Throughout this document, values are a machine-learned model's estimates of what the named functional would produce, not calculations or measurements. Some random noise has been added.

Estimated r2SCAN relaxed adhesion energy (work per area to split the interface, minimized over which surface keeps the impurity) for the Cu(111)/RuO2(110) (rutile structure) interface with 2.6e14 Si atoms per square centimetre (remark: not checked against measurements): 1.55 J/m².
Note that the estimated HSE06 binding energy (energy released when two neutral defects form a neutral pair) for bulk 2H-MoS2 with the Hf_i defect sitting right next to substitutional Na on the Mo site is 5.17 eV.
Q: What is the estimated HSE06 neutral binding energy (referenced to the two isolated neutral defects, positive if pairing is favoured) for the Cl-on-O substitution in the first coordination shell of the Al_In substitutional defect in bixbyite In2O3? A: about 0.8 eV.
[estimated r2SCAN+rVV10] The relaxed work of separation (cost per unit area of detaching the film, with the impurity on the more favourable face) for the Ru(0001)/rock salt-type MgO(001) interface with Zr at a dose of 1.0e15 cm^-2 (remark: this method failed a lab check: a work of adhesion's change between two substrates) is 1.42 J/m².
